# Surrogate-model predictions for possibly hypothetical materials

Crystal  Symmetry  Method  Reflectivity at 550 nm [%]
Sr2Ce2Pd7Au9  P4/mmm  ML-r2SCAN  50.3
Mg2LaCa  P4/mmm  ML-r2SCAN  57.5
CuNb3Mn3NpCsS16  P4/nmm  ML-r²SCAN+rVV10  31.2
Hf12SiAs2Rh3  Fm-3m  ML-r2SCAN  51.2